Estimates, from a fitted model

Columns: ML-estimated melting temperature T_m [K]; ML-estimated bulk modulus [GPa]; ML-estimated nanoindentation hardness [GPa]
Be2Ca2NCl5: 944 36.2 2.28
C5B6 (No. 154): 2053 180 28.1
intermetallic Yb2Pt: 1479 62 1.68
LaK3Cl6: 939 17.4 0.56
magnesium vanadium cadmium oxide Mg2V2CdO8: 1409 103 6.5
cesium potassium chloride Cs0.73K0.27Cl: 893 17.8 0.206
K3CeBr6: 910 15.3 0.61
neodymium tantalum telluride NdTa7Te19: 1422 43.0 2.19